formula & functional & remark & elastic modulus [GPa] \\
\hline
non-crystalline In$_{0.41}$Si$_{0.3}$Al$_{0.16}$Sn$_{0.13}$O$_{1.715}$ & ML-r²SCAN+rVV10 & a learned potential made the glass & 99 \\
non-crystalline Hf$_{0.56}$Si$_{0.44}$O$_x$N$_y$ (N/(N+O) = 0.26) & ML-r²SCAN+rVV10 & a learned potential made the glass & 132 \\
amorphous Al38La36Si26 oxide & ML-r²SCAN+rVV10 & a learned potential made the glass & 88 \\
non-crystalline Si$_{0.65}$H$_{0.19}$N$_{0.16}$ (ρ = 2.498 g/cm³) & ML-r²SCAN+rVV10 & a learned potential made the glass & 126 \\
amorphous Si88Ta12 oxynitride with 93% N & ML-r²SCAN+rVV10 & a learned potential made the glass & 225 \\
amorphous Y74B9Fe7Zr10 & ML-r2SCAN & a learned potential made the glass; the modulus is about 15% above a fully relaxed glass's & 40.8 \\
non-crystalline Zn$_{0.5}$Si$_{0.32}$W$_{0.18}$O$_{1.68}$ & ML-r²SCAN+rVV10 & a learned potential made the glass & 63 \\
amorphous Hf55Zr45 oxide & ML-r²SCAN+rVV10 & a learned potential made the glass & 146 \\
non-crystalline Ge$_{21}$S$_{25}$Te$_{54}$ & ML-r²SCAN+rVV10 & a learned potential made the glass & 18.7 \\
non-crystalline Hf$_{0.53}$Si$_{0.32}$Sc$_{0.15}$O$_{1.925}$ & ML-r²SCAN+rVV10 & a learned potential made the glass & 114 \\
non-crystalline Si$_{0.88}$P$_{0.12}$O$_x$N$_y$ (N/(N+O) = 0.48) & ML-r²SCAN+rVV10 & a learned potential made the glass & 152 \\
non-crystalline Ge$_{71}$Se$_{29}$ & ML-r²SCAN+rVV10 & a learned potential made the glass & 54 \\
non-crystalline As$_{25}$Nb$_{44}$S$_{31}$ & ML-r²SCAN+rVV10 & a learned potential made the glass & 94 \\
non-crystalline Ge$_3$Sb$_{17}$Te$_{80}$ & ML-r²SCAN+rVV10 & a learned potential made the glass & 20.4 \\
non-crystalline Si$_{0.39}$Zr$_{0.4}$Ti$_{0.21}$O$_2$ & ML-r²SCAN+rVV10 & a learned potential made the glass & 94 \\
amorphous Ba85Zr9Si6 oxide & ML-r²SCAN+rVV10 & a learned potential made the glass & 41.9 \\
non-crystalline Ge$_{13}$In$_{51}$Sb$_{13}$Te$_{23}$ & ML-r²SCAN+rVV10 & a learned potential made the glass & 39.4 \\
amorphous Ge8Te80S12 & ML-r²SCAN+rVV10 & a learned potential made the glass & 18.9 \\
non-crystalline La$_{0.88}$Hf$_{0.08}$Ti$_{0.04}$O$_{1.56}$ & ML-r²SCAN+rVV10 & a learned potential made the glass & 83 \\
non-crystalline B$_{0.44}$Si$_{0.34}$W$_{0.22}$O$_2$ & ML-r²SCAN+rVV10 & a learned potential made the glass & 37.6 \\
amorphous Si20As21Ge8Se51 & ML-r²SCAN+rVV10 & a learned potential made the glass & 17.2 \\
a-Ge$_{23}$Ni$_{77}$ & ML-r2SCAN & a learned potential made the glass; the modulus is about 15% above a fully relaxed glass's & 109 \\
non-crystalline Ba$_{0.52}$Ti$_{0.48}$O$_{1.48}$ & ML-r²SCAN+rVV10 & a learned potential made the glass & 55 \\
amorphous C79B13N8 at 2.156 g/cm³ & ML-r²SCAN+rVV10 & a learned potential made the glass & 245 \\
non-crystalline Al$_{0.7}$Ba$_{0.23}$Si$_{0.07}$O$_{1.42}$ & ML-r²SCAN+rVV10 & a learned potential made the glass & 84 \\
amorphous Si83C10P7 at 2.314 g/cm³ & ML-r²SCAN+rVV10 & a learned potential made the glass & 121 \\
non-crystalline Si$_{0.89}$Al$_{0.11}$O$_x$N$_y$ (N/(N+O) = 0.37) & ML-r²SCAN+rVV10 & a learned potential made the glass & 138 \\
non-crystalline Ge$_{44}$P$_{16}$S$_{37}$Si$_3$ & ML-r²SCAN+rVV10 & a learned potential made the glass & 41.7 \\
non-crystalline Ge$_{0.75}$Sn$_{0.25}$O$_2$ & ML-r²SCAN+rVV10 & a learned potential made the glass & 58 \\
non-crystalline Si$_{0.37}$Ti$_{0.35}$Al$_{0.28}$O$_{1.86}$ & ML-r²SCAN+rVV10 & a learned potential made the glass & 89 \\
a-B$_{22}$Ca$_{15}$Fe$_{63}$ & ML-r2SCAN & a learned potential made the glass; the modulus is about 15% above a fully relaxed glass's & 101 \\
non-crystalline Y$_{0.53}$Si$_{0.24}$B$_{0.23}$O$_x$N$_y$ (N/(N+O) = 0.47) & ML-r²SCAN+rVV10 & a learned potential made the glass & 111 \\